Estimates, from a fitted model

Columns: ML-estimated atomic volume [Å³]; ML-estimated nanoindentation hardness [HV]; ML-estimated thermal conductivity [W/(m K)]; ML-estimated bulk modulus [gigapascals]; ML-estimated polycrystalline shear modulus [gigapascals]
La<sub>9</sub>Nb<sub>0.1</sub>Sb<sub>4.9</sub>O<sub>5</sub> (space group No. 85), 27, 430, 1.8, 67, 30.8
Gd<sub>2</sub>Sn<sub>6</sub>Si<sub>4</sub>Ni (space group No. 166), 22, 420, 14, 73, 40.9
Li<sub>0.08</sub>Au<sub>0.92</sub>Sn, 22, 190, 31, 80, 19.7
Ta<sub>2</sub>Pb<sub>5</sub>O<sub>10</sub>, 16.4, 330, 1.3, 50, 26.5
TiP<sub>2</sub>H<sub>6</sub>O<sub>10</sub>, 10.1, 330, 2.0, 30.1, 23.0
LuInN<sub>2</sub>, 13.0, 1200, 8, 175, 102
Nd<sub>3</sub>GaClO<sub>4</sub>, 17.0, 583, 2.3, 103, 49.1
LuNb<sub>4</sub>S<sub>8</sub>, 19.1, 592, 3.2, 98, 56
Na<sub>2</sub>NiH<sub>12</sub>Ba<sub>6</sub>O<sub>12</sub>, 12.7, 260, 1.4, 38.6, 21.2
MgSe<sub>0.95</sub>Te<sub>0.05</sub>, 22, 170, 3.0, 58, 31.2
LiAs2H3O7, 10.4, 300, 1.9, 39.7, 25.1
TlMgSb, 29, 100, 1.7, 29.3, 13.2
CaMg<sub>2</sub>Al<sub>2</sub>Sb<sub>4</sub>, 27, 260, 2.0, 42.9, 23.3
LiCuSnPt, 14.9, 280, 57, 122, 38.0
Pr<sub>2</sub>NiZrO<sub>6</sub>, 12.7, 900, 2.6, 164, 81
Co<sub>2</sub>O<sub>8</sub>S<sub>0.01</sub>Te<sub>2.99</sub>, 14.5, 330, 1.8, 40.7, 23.5
V<sub>0.7</sub>Cr<sub>0.3</sub>O<sub>2</sub>, 11.5, 1000, 3.8, 103, 58
DyYbO<sub>3</sub>, 13.6, 900, 3.6, 156, 75
Ge3Ag5F10, 15.0, 210, 0.74, 36.4, 11.5
K6CaO4, 20, 160, 1.9, 39.1, 17.9
CaNiPHSe<sub>5</sub> (space group No. 19), 22, 230, 1.2, 36.6, 16.3
K<sub>2</sub>PdCl<sub>2</sub>O<sub>4</sub>F<sub>2</sub>, 17.6, 120, 1.1, 19.3, 9.0
TaSe<sub>2</sub>Cl<sub>6</sub>, 28, 100, 1.1, 10.9, 6.4
K<sub>2</sub>MgTe<sub>2</sub>, 37, 75, 1.1, 18.5, 7.6